None of the values below was calculated or measured; each is a machine-learned estimate of what the named method would yield. Some random noise has been added.

ML-HSE06 predicts the total cluster binding energy for a vacancy whose nearest neighbours include two Ga and two Se in Ge (remark: all defects neutral) to be 5.45 eV.
Method: ML-HSE06; property: association energy (neutral defects, positive means attraction); structure: Bᵢ–C_Ge in α-Ge; value: 2.48 eV.
Question: For Zr on Ge's site next to interstitial Hf in diamond-cubic Ge (Fd-3m), what is the E_b (neutral defects, energy released on pairing) in ML-HSE06? Answer: about 2.00 eV.
The ML-HSE06 result for the E<sub>bind</sub> (energy released on pairing) for neutral pair from neutral constituents of Mn on Ge's site next to interstitial Mo in diamond-cubic Ge (Fd-3m) is 2.80 eV.
System: the vacancy-W pair (V_Ge–W_Ge) in zinc-blende SiGe (long-range-ordered alloy); functional: ML-HSE06; Eb for neutral pair from neutral constituents (positive means attraction): about 2.28 eV.
In the ML-HSE06 description of the Ba_Si–Pd_i complex in zinc blende SiGe (alloy with ordered site occupancy), the association energy (neutral pair from neutral constituents, > 0 is attractive) is about 2.06 eV.
With ML-HSE06, the binding energy Eb for neutral defects (energy cost of separating the pair) for a pair made of substitutional Ga and substitutional vanadium in diamond cubic silicon is about 0.9 eV.
The binding energy Eb (neutral defects, positive means attraction) that ML-HSE06 assigns to Au on Si's site next to Ba on Si's site in diamond cubic Si (Fd-3m) is 1.7 eV.
With the ML-HSE06 functional, the complex binding energy (positive means attraction) for neutral pair from neutral constituents for Se on Ge's site next to interstitial Pd in zinc-blende SiGe (F-43m, an ordered alloy) works out to about 0.93 eV.
Going by ML-HSE06, the E_bind (neutral pair from neutral constituents, energy released on pairing) for a pair made of S at an interstitial site and a substitutional Na impurity in Ge should be 2.9 eV.
For Cr replacing Si paired with Ta in an interstitial position in zinc-blende Si0.5Ge0.5 (atomically ordered alloy), ML-HSE06 gives the E_bind (positive means attraction) for neutral pair from neutral constituents as about 2.4 eV.
The entry for a nearest-neighbor Ru_i–Pt_i pair in diamond-cubic Ge (Fd-3m) records the ML-HSE06 Eb for neutral pair from neutral constituents (energy released on pairing) as 1.2 eV.
The ML-HSE06 result for the complex binding energy (neutral pair from neutral constituents, isolated defects minus complex) of the Mg_Si–Na_Ge complex in zinc-blende Si0.5Ge0.5 (an ordered alloy) is about 1.9 eV.
Note on the defect in germanium made by adding an extra C atom between lattice sites to the N3V complex: trapping energy (energy released when the neutral cluster binds one more neutral interstitial) with ML-HSE06 is 3.6 eV.
Density functional theory with ML-HSE06 puts the incremental interstitial binding energy for one Nb atom in an interstitial position attached to a vacancy decorated with two As on adjacent substitutional sites in diamond cubic Si (remark: all defects neutral) at 2.8 eV.
The ML-HSE06 number for the binding energy (positive if they attract) (between neutral defects) of a defect pair of a chlorine interstitial and a substitutional nickel dopant in Ge is 1.0 eV.
With ML-HSE06, the binding energy E$_b$ (energy cost of separating the pair) for neutral pair from neutral constituents for the ($\mathrm{F_{i}}$–$\mathrm{Ti_{Ge}}$) defect complex in diamond-cubic Ge is 2.3 eV.
